Estimates, from a fitted model

# ML-estimated electron affinity [electronvolts]; ML-estimated volume per atom [Å³]; ML-estimated band gap [electronvolts]; ML-estimated bulk modulus [GPa]; ML-estimated Debye temperature [K]
Rb3AlSb2: 1.3 40 1.21 15.9 138
Si0.98Pt0.02: 4.2 19.8 1.02 95 576
Cs2Rb2PdF8: 2.8 20 2.87 28.0 192
Sr2Y2S5: 2.7 25 3.12 58 307
Ge0.874Sn0.076Se: 4.1 24 1.15 31.8 209
CuS2V: 4.6 15.6 0.73 96 325
ZrCdSiH2Se6: 4.1 23 2.09 23.9 183
SnH5CCl3N2 (Amm2): 3.5 15.4 3.37 11.3 199